Crystal; Method; Remark; Work of separation [J/m²]
rhombohedral Al₄C₃ (0001)/cubic YN (100); ML-r2SCAN+rVV10; this method failed a lab check; 1.02
tetragonal BaO₂ (001)/α-Cr₂O₃ (0001); ML-r2SCAN+rVV10; this method failed a lab check; 1.25
orthorhombic CaBr₂ (110)/rutile IrO₂ (110); ML-r2SCAN+rVV10; this method failed a lab check; 1.12
orthorhombic Ru₅Si₃ (010)/trigonal ZrSe₂ (0001); ML-r2SCAN+rVV10; this method failed a lab check; 1.15
orthorhombic ThS₂ (100)/C15 PrMg₂ (110); ML-r2SCAN+rVV10; this method failed a lab check; 1.68
ilmenite-type CaSnO₃ (0001)/cubic CsHgF₃ (100); ML-r2SCAN+rVV10; this method failed a lab check; 1.38
rhombohedral Ti₅Al₂C₃ (0001)/cubic VN (100); ML-r2SCAN+rVV10; this method failed a lab check; 3.71
P21/m Nb2Se3(10-1) on R-3m Ba2NF(0001); ML-r2SCAN+rVV10; this method failed a lab check; 0.73